{"compound": "junction between In₀.₁₈₇₅Ga₀.₈₁₂₅P₀.₈₁₂₅Sb₀.₁₈₇₅ and Al₀.₂₅Ga₀.₇₅As₀.₈₁₂₅Sb₀.₁₈₇₅, coherently strained to (001)-oriented GaP", "method": "ML-HSE06 + spin-orbit coupling", "remark": "this method failed a lab check", "barrier height for electrons going from In₀.₁₈₇₅Ga₀.₈₁₂₅P₀.₈₁₂₅Sb₀.₁₈₇₅ to Al₀.₂₅Ga₀.₇₅As₀.₈₁₂₅Sb₀.₁₈₇₅ [eV]": 0.0}
{"compound": "junction between In₀.₉₃₇₅Ga₀.₀₆₂₅As₀.₅₆₂₅Sb₀.₄₃₇₅ and Al₀.₆₂₅In₀.₃₇₅Sb, coherently strained to (110)-oriented AlAs₀.₂₅Sb₀.₇₅", "method": "ML-HSE06 + spin-orbit coupling", "remark": "this method failed a lab check", "barrier height for electrons going from In₀.₉₃₇₅Ga₀.₀₆₂₅As₀.₅₆₂₅Sb₀.₄₃₇₅ to In₀.₃₇₅Al₀.₆₂₅Sb [eV]": 0.9}
{"compound": "junction between Ga₀.₂₅In₀.₇₅As and Ga₀.₆₈₇₅Al₀.₃₁₂₅As, coherently strained to (001)-oriented GaAs", "method": "ML-HSE06 + spin-orbit coupling", "remark": "this method failed a lab check", "barrier height for electrons going from In₀.₇₅Ga₀.₂₅As to Al₀.₃₁₂₅Ga₀.₆₈₇₅As [eV]": 0.8}
{"compound": "junction between Ga₀.₇₅In₀.₂₅As and ZnS₀.₅Se₀.₄₃₇₅Te₀.₀₆₂₅, coherently strained to (001)-oriented InP", "method": "ML-HSE06 + spin-orbit coupling", "remark": "this method failed a lab check", "barrier height for electrons going from In₀.₂₅Ga₀.₇₅As to ZnS₀.₅Se₀.₄₃₇₅Te₀.₀₆₂₅ [eV]": 0.6}